A fitted model's guesses for possibly hypothetical materials (not simulated directly):

HgAl2Te4 [I-4], Al on Te's site by ML-DD-RSH-CAM (remark: further charges may be stable) → transition level ε(0/−1) measured down from the CBM 0.8 eV
AlCrBS5 [P-42m, #111] by ML-r2SCAN+rVV10 → mean atomic volume 19 Å^3/atom
Sr3Tl2O10 [P-42_1c, #114] by ML-r²SCAN → magnitude of the hydrostatic piezoelectric strain constant 0.1 pC/N
ScV4Ag5 [P4/mmm, #123] by ML-r²SCAN → imaginary dielectric function ε_2 (interband only) at 3 eV 13
C2H2O4Ba [P-1, #2] by ML-r2SCAN+rVV10 shifted to the HSE06 gap → n(0) 1.6
Y2F4Zn3Al [P-4m2, #115] by ML-r²SCAN → imaginary dielectric function ε_2 (interband only) at 2 eV 9
Sr3MoO6 [R-3, #148], point defect H_i by ML-r2SCAN with HSE06 band edges (remark: further charges may be stable) → transition level ε(+1/0) measured down from the CBM 1.0 eV
YI2Cl [Pmn2_1, #31] by ML-r2SCAN+rVV10 → maximum phonon frequency 285 cm^-1